Surrogate-model predictions

{"formula": "Fm-3m Au(111)/P6_3mc MoN(11-20) stack", "xc": "ML-estimated r2SCAN+rVV10", "interface separation energy [J/m^2]": 2.34}
{"formula": "Pnma CaTiO3(100) on I-42d ZnSiAs2(110)", "xc": "ML-estimated r2SCAN+rVV10", "interface separation energy [J/m^2]": 1.43}
{"formula": "Im-3m Nb(110)/R-3c Ni3C(10-14) stack", "xc": "ML-estimated r2SCAN+rVV10", "interface separation energy [J/m^2]": 5.01}
{"formula": "Pm-3m AuZn(100)/Fm-3m Ar(111) stack", "xc": "ML-estimated r2SCAN+rVV10", "remark": "this method failed a lab check: work of separation", "interface separation energy [J/m^2]": 0.22}
{"formula": "Fm-3m Pt(100)/Pnma NiSi(111) stack", "xc": "ML-estimated r2SCAN+rVV10", "interface separation energy [J/m^2]": 4.79}
{"formula": "Fm-3m Al(111)/Pm-3m CuAu3(111) stack", "xc": "ML-estimated r2SCAN+rVV10", "interface separation energy [J/m^2]": 2.89}
{"formula": "I-42m Zr3GeO8(001) on Pnma Sr3SiO(010)", "xc": "ML-estimated r2SCAN+rVV10", "interface separation energy [J/m^2]": 1.76}
{"formula": "Fm-3m SnTe(110)/P6_3/mmc Na3As(0001) stack", "xc": "ML-estimated r2SCAN+rVV10", "interface separation energy [J/m^2]": 0.68}
{"formula": "Fm-3m Al(111)/Pnma Ir2Si(010) stack", "xc": "ML-estimated r2SCAN+rVV10", "interface separation energy [J/m^2]": 4.06}
{"formula": "Fm-3m LaSb(100)/R-3m BaNiF6(11-20) stack", "xc": "ML-estimated r2SCAN+rVV10", "remark": "this method failed a lab check: work of separation", "interface separation energy [J/m^2]": 2.7}
{"formula": "R-3m PdCoO2(0001) on I41md TaP(103)", "xc": "ML-estimated r2SCAN+rVV10", "interface separation energy [J/m^2]": 4.44}
{"formula": "P4/mmm NbIr(110)/Pm-3m ErMg(110) stack", "xc": "ML-estimated r2SCAN+rVV10", "interface separation energy [J/m^2]": 3.49}
{"formula": "P6_3/mmc Ta4AlC3(0001)/R-3c LaAlO3(01-12) stack", "xc": "ML-estimated r2SCAN+rVV10", "remark": "this method failed a lab check: work of separation", "interface separation energy [J/m^2]": 1.63}
{"formula": "Fm-3m ZrC(100)/Pnma SnSe(100) stack", "xc": "ML-estimated r2SCAN+rVV10", "remark": "this method failed a lab check: work of separation", "interface separation energy [J/m^2]": 0.73}
{"formula": "R-3m LiPb(01-12) on I23 Bi12SiO20(110)", "xc": "ML-estimated r2SCAN+rVV10", "remark": "this method failed a lab check: work of separation", "interface separation energy [J/m^2]": 1.01}
{"formula": "P4/mmm CoPt(001)/Ibam Ti6Ge5(010) stack", "xc": "ML-estimated r2SCAN+rVV10", "interface separation energy [J/m^2]": 4.56}
{"formula": "Cmcm NiB(110)/P4/mbm YB4(100) stack", "xc": "ML-estimated r2SCAN+rVV10", "interface separation energy [J/m^2]": 3.31}
{"formula": "P2_1/m ZrTe3(001)/R-3m KLaO2(0001) stack", "xc": "ML-estimated r2SCAN+rVV10", "remark": "this method failed a lab check: work of separation", "interface separation energy [J/m^2]": 0.35}
{"formula": "Cr(110) on O-ended PdCoO2(0001) (delafossite structure)", "xc": "ML-estimated r2SCAN+rVV10", "remark": "this method has passed no lab check, and failed one on pairs that react", "work of interfacial separation per unit area [J/m^2]": 4.75}
{"formula": "I4/mcm W2B(001)/Fm-3m RbBr(100) stack", "xc": "ML-estimated r2SCAN+rVV10", "remark": "this method failed a lab check: work of separation", "interface separation energy [J/m^2]": 0.47}
{"formula": "Pm-3m LaZn(110)/I4/mcm RbN3(001) stack", "xc": "ML-estimated r2SCAN+rVV10", "remark": "this method failed a lab check: work of separation", "interface separation energy [J/m^2]": 0.71}
{"formula": "Fm-3m Cu(111)/P4/mmm MnPt(001) stack", "xc": "ML-estimated r2SCAN+rVV10", "interface separation energy [J/m^2]": 3.44}
{"formula": "Im-3m Fe(110)/I-42d AgGaS2(101) stack", "xc": "ML-estimated r2SCAN+rVV10", "remark": "this method failed a lab check: work of separation", "interface separation energy [J/m^2]": 2.21}
{"formula": "P-6m2 ZrTe(10-10)/F-43m GaP(100) stack", "xc": "ML-estimated r2SCAN+rVV10", "remark": "this method failed a lab check: work of separation", "interface separation energy [J/m^2]": 0.65}
{"formula": "Pm-3m HfRu(100)/Fd-3m ScNi2(111) stack", "xc": "ML-estimated r2SCAN+rVV10", "interface separation energy [J/m^2]": 4.56}
{"formula": "Immm Ti3B4(001)/Imm2 SrSi6N8(110) stack", "xc": "ML-estimated r2SCAN+rVV10", "remark": "this method failed a lab check: work of separation", "interface separation energy [J/m^2]": 3.36}
{"formula": "Pnnm CrB4(101)/Pm-3m NbRh3(100) stack", "xc": "ML-estimated r2SCAN+rVV10", "interface separation energy [J/m^2]": 5.01}
{"formula": "Pm-3n V3Sb(110) on P63/mmc Ti(10-10)", "xc": "ML-estimated r2SCAN+rVV10", "interface separation energy [J/m^2]": 5.08}
{"formula": "Fm-3m HgF2(110)/Pnma SrSnO3(010) stack", "xc": "ML-estimated r2SCAN+rVV10", "interface separation energy [J/m^2]": 1.63}
{"formula": "Ccce AuSn4(010)/Fm-3m LaBi(100) stack", "xc": "ML-estimated r2SCAN+rVV10", "interface separation energy [J/m^2]": 0.99}
{"formula": "I4/m Ti5Te4(110)/P6_3/mmc TlInS2(10-10) stack", "xc": "ML-estimated r2SCAN+rVV10", "remark": "this method failed a lab check: work of separation", "interface separation energy [J/m^2]": 0.59}
{"formula": "Zr(0001)/TiSi(001) interface", "xc": "ML-estimated r2SCAN+rVV10", "remark": "this method has passed no lab check, and failed one on pairs that react", "work of interfacial separation per unit area [J/m^2]": 3.38}